About these data: all values are estimated by a machine-learned model of the named method and are neither calculated nor measured. Some random noise has been added.

For the defect binding energy (pair and separate parts all uncharged, positive means bound) of Br occupying one O site paired with substitutional Mn on the Mg site at nearest-neighbour distance in rock-salt MgO, estimated HSE06 yields 1.75 eV.
For a single Co atom replacing Zn directly beside P occupying one Se site in zinc-blende ZnSe, we find the estimated HSE06 binding energy (cost of moving the two defects far apart, all species neutral) to be 2.45 eV.
In the case of a defect pair in ZrSiO4 (I41/amd) with Cu on the Si sublattice next to the Au interstitial, the complex binding energy (sum of the two neutral formation energies minus that of the neutral pair) from estimated HSE06 is 2.7 eV.
The binding energy (cost of moving the two defects far apart, all species neutral) obtained with estimated HSE06 for Zn occupying one Cu site adjacent to Te occupying one O site in cuprite Cu2O is -0.2 eV.
Estimated HSE06 predicts the pairwise binding energy for the first-neighbour pair formed by the H-on-O substitution and substitutional H on the O site in HfZrO4 (Pc) (remark: all defects neutral) to be -0.2 eV.
If you need the defect-defect binding energy for the Mn interstitial immediately neighbouring a single Zr interstitial in GeO2 (P42/mnm) (remark: all defects neutral), estimated HSE06 gives 0.3 eV.
Here the neutral-state binding energy for the 1NN complex of Zr at a site normally held by Ga with an interstitial Au atom in β-Ga2O3 is given by estimated HSE06 as about 1.79 eV.
Estimated HSE06 puts the pair binding energy for the 1NN complex of the Ag interstitial with Sb substituting for Si in 4H-SiC (remark: all defects neutral) at about 0.30 eV.
With the estimated HSE06 functional, the pair dissociation energy (energy needed to split the neutral pair into isolated neutral defects) for the first-neighbour pair formed by Li substituting for Zn and an interstitial Pd atom in wurtzite ZnO works out to about 2.8 eV.
The estimated HSE06 data give the defect-defect binding energy for one Si atom in place of a host La atom paired with the Zr interstitial at nearest-neighbour distance in LaAlO3 (remark: all defects neutral) as 7.2 eV.
Estimated HSE06 predicts the neutral-pair binding energy for the Cl interstitial next to one Nb atom in an interstitial position in cuprite Cu2O to be 1.71 eV.
Modelling a pair of adjacent defects in zinc-blende GaAs comprising a single Cu interstitial and substitutional Cl on the As site with estimated HSE06, one finds that the defect-pair binding energy (all species neutral, positive for attraction) is 0.1 eV.
With exchange and correlation described by estimated HSE06, the neutral-pair binding energy (positive when the pair is more stable than its separate neutral parts) for interstitial Mn and an interstitial Zr atom side by side in CeO2 (Fm-3m) is 0.90 eV.
[estimated HSE06] The pairing energy (isolated neutral defects minus neutral pair, positive if bound) for a defect pair in Al2O3 (C2/m) with Ni occupying one Al site next to substitutional Ba on the Al site is 0.7 eV.
Estimated HSE06 binding energy (neutral pair relative to its separate neutral parts, positive if bound) for Cu occupying one Hf site adjacent to P occupying one O site in polar orthorhombic HfO2: 4.36 eV.
The table lists the estimated HSE06 binding energy (neutral pair relative to its separate neutral parts, positive if bound) for the 1NN complex of substitutional In on the Si site with Se substituting for C in 4H-SiC as about 2.8 eV.
